Estimates from a network trained on simulations for materials that may not exist (not simulated directly)

| Compound | Theory | Remark | Conduction band offset (CBO, the insulator relative to the semiconductor) [eV] |
|---|---|---|---|
| AlHoO3/GaN interface | ML-r²SCAN with hybrid band edges | a learned potential made the glass; this method failed a lab check; 4f levels left out | 1.91 |
| Sr0.8Hf0.2O1.2/single-layer MoS2 interface | ML-r²SCAN with hybrid band edges | a learned potential made the glass; this method failed a lab check | 3.28 |
| TaO1.82N0.45/InGaAs2 interface | ML-r²SCAN with hybrid band edges | a learned potential made the glass; this method failed a lab check | 1.67 |
| amorphous Si0.6Tm0.4O1.54N0.17 on GaN | ML-r²SCAN with hybrid band edges | a learned potential made the glass; this method failed a lab check; 4f levels left out | 2.90 |
| AlLaO3/single-layer MoS2 interface | ML-r²SCAN with hybrid band edges | a learned potential made the glass; this method failed a lab check | 3.42 |
| Mg0.6Hf0.4O1.4/3C-SiC interface | ML-r²SCAN with hybrid band edges | a learned potential made the glass; this method failed a lab check | 2.78 |
| Hf0.7Zr0.3O1.45N0.36/SiGe interface | ML-r²SCAN with hybrid band edges | a learned potential made the glass; this method failed a lab check | 1.40 |
| amorphous Al0.9Si0.1N1.03 on 4H-SiC | ML-r²SCAN with hybrid band edges | a learned potential made the glass; this method failed a lab check | 0.45 |
| Ba0.8Ge0.2O1.2/GaP interface | ML-r²SCAN with hybrid band edges | a learned potential made the glass; this method failed a lab check | 0.81 |
| Nd0.7Zr0.3O1.09Si0.27/InGaSb2 interface | ML-r²SCAN with hybrid band edges | a learned potential made the glass; this method failed a lab check; 4f levels left out | 2.53 |
| amorphous Pr0.6Y0.4O0.91N0.39 on GaN | ML-r²SCAN with hybrid band edges | a learned potential made the glass; this method failed a lab check; 4f levels left out | 0.60 |
| amorphous Be0.6Hf0.4O1.4 on 4H-SiC | ML-r²SCAN with hybrid band edges | a learned potential made the glass; this method failed a lab check | 1.33 |
| amorphous Ho0.6Sc0.4O1.5 on Si | ML-r²SCAN with hybrid band edges | a learned potential made the glass; this method failed a lab check; 4f levels left out | 1.66 |
| Hf0.6P0.4O1.6N0.4/single-layer WS2 interface | ML-r²SCAN with hybrid band edges | a learned potential made the glass; this method failed a lab check | 1.86 |
| Al2Ba2O5/single-layer MoS2 interface | ML-r²SCAN with hybrid band edges | a learned potential made the glass; this method failed a lab check | 3.44 |
| amorphous Lu0.9Ti0.1O1.13N0.28 on GaAs | ML-r²SCAN with hybrid band edges | a learned potential made the glass; this method failed a lab check | 1.62 |
| amorphous Nb0.7Al0.3O2.2 on Si | ML-r²SCAN with hybrid band edges | a learned potential made the glass; this method failed a lab check | 0.33 |
| Ta0.7Si0.3O2.35/Si3Ge interface | ML-r²SCAN with hybrid band edges | a learned potential made the glass; this method failed a lab check | 0.97 |
| Hf0.6La0.4O1.54N0.17/4H-SiC interface | ML-r²SCAN with hybrid band edges | a learned potential made the glass; this method failed a lab check | 0.48 |
| Al0.6Pr0.4O1.5/GaN interface | ML-r²SCAN with hybrid band edges | a learned potential made the glass; this method failed a lab check; 4f levels left out | 2.07 |
| Si0.8Dy0.2O1.9/GaN interface | ML-r²SCAN with hybrid band edges | a learned potential made the glass; this method failed a lab check; 4f levels left out | 3.54 |
| Ga0.6Al0.4O1.5/3C-SiC interface | ML-r²SCAN with hybrid band edges | a learned potential made the glass; this method failed a lab check | 0.61 |
| P2O5/InP interface | ML-r²SCAN with hybrid band edges | a learned potential made the glass; this method failed a lab check | 4.77 |
| NbTbO4/single-layer WSe2 interface | ML-r²SCAN with hybrid band edges | a learned potential made the glass; this method failed a lab check; 4f levels left out | 0.86 |